Q: What does ML-r2SCAN give for amorphous Fe69Si18P7Zr6 (remark: a learned potential made the glass)?
A: The formation energy is -0.16 eV/atom.

Task: estimate the ML-r²SCAN+rVV10 result for glassy S-Se-Ga (32 at.% Se and 24 at.% Ga, balance S) (remark: a learned potential made the glass).
Answer: formation energy -0.32 eV/atom

Q: What does ML-r²SCAN+rVV10 give for glassy Ge-Se-Te (26 at.% Se and 20 at.% Te, balance Ge) (remark: a learned potential made the glass)?
A: The formation energy is -0.01 eV/atom.

Q: What does ML-r²SCAN+rVV10 give for amorphous Al50Se40S10 (remark: a learned potential made the glass)?
A: The formation energy is -0.86 eV/atom.

Task: estimate the ML-r²SCAN+rVV10 result for amorphous Si92Zn8 oxynitride with 79% N (remark: a learned potential made the glass).
Answer: formation energy -1.36 eV/atom

Q: What does ML-r²SCAN+rVV10 give for glassy tantalum germanium tungsten oxide (Ge/(Ta+Ge+W) = 0.3, W/(Ta+Ge+W) = 0.27) (remark: a learned potential made the glass)?
A: The formation energy is -2.42 eV/atom.

Task: estimate the ML-r²SCAN+rVV10 result for glassy LaHfON (24.3 at.% La, 14.3 at.% Hf, 54 at.% O and 7.4 at.% N) (remark: a learned potential made the glass).
Answer: formation energy -3.47 eV/atom

Q: What does ML-r²SCAN+rVV10 give for glassy SiBaLaAlON (23 at.% Si, 11.1 at.% Ba, 4 at.% La, 1.6 at.% Al, 50.1 at.% O and 10.3 at.% N) (remark: a learned potential made the glass)?
A: The formation energy is -2.87 eV/atom.